# Surrogate-model predictions (not first-principles results)

[ML-r2SCAN+U and HSE06] Mn₂LaO₃(AsO₄) (Pnma): electronic permittivity = 3.71
[ML-r²SCAN] Al₂WO₆ (Pnma): electronic permittivity by r2SCAN = 4.25
[ML-r²SCAN] CdGa₄As₄Se (R3m): electronic permittivity by r2SCAN = 10.8
[ML-PBEsol+U, on the structure from r2SCAN+U] Ba₂ErRuO₆ (Cmc2₁): electronic permittivity = 6.30
[ML-r2SCAN+U and HSE06] SrMnTeO₆ (P312): electronic permittivity = 3.79
[ML-r²SCAN] Hf₂ZrIr₄Sb₄ (Pca2₁): electronic permittivity = 16.2
[ML-r²SCAN] Ac₂Gd₂TeSeO₄ (P1̄): electronic permittivity by r2SCAN = 5.59
[ML-HSE] ZnGaPS (Pmn2₁): electronic permittivity = 6.86
[ML-HSE] Ca₄MnTiO₈ (P1̄): electronic permittivity = 4.54
[ML-HSE] La3Nd2YTe3O18 (P-1): electronic permittivity = 3.75
[ML-r²SCAN] Pb2GeSe4 (P21): electronic permittivity by r2SCAN = 9.0
[ML-HSE] Ca4P2O (I4/mmm): electronic permittivity = 6.28
[ML-r²SCAN] Ba₂YAlO₅ (P2₁/c): electronic permittivity = 3.64
[ML-HSE] CsNa₄UH₄N₅ (P6₂22): electronic permittivity = 3.71
[ML-r²SCAN] SnTeO (P2₁/c): electronic permittivity by r2SCAN = 8.2
[ML-r2SCAN+U and HSE06] HfLi₃O₉ (Cc): electronic permittivity = 3.00
[ML-HSE06, on the structure from r2SCAN] Ba₂MnPdO₆ (R3̄m): electronic permittivity in HSE06 = 6.49
[ML-r²SCAN] K₃AlP₂ (Ibam): electronic permittivity by r2SCAN = 5.18
[ML-HSE] Ba₂(H₂PS₃)₂(C₂S₄) (C2/c): electronic permittivity = 4.01
[ML-r²SCAN] SnMoO4 (Pnma): electronic permittivity = 4.35
[ML-PBE0] Ca3Al2S6 (R-3): electronic permittivity = 4.17
[ML-r²SCAN] Na₃SnBr₇ (C2): electronic permittivity = 3.17
[ML-r²SCAN] Rb₂Ca₉Pb₅Se₁₅ (P3̄1m): electronic permittivity by r2SCAN = 6.78
[ML-r²SCAN] Cs₃PO₃S (P2₁/m): electronic permittivity by r2SCAN = 2.82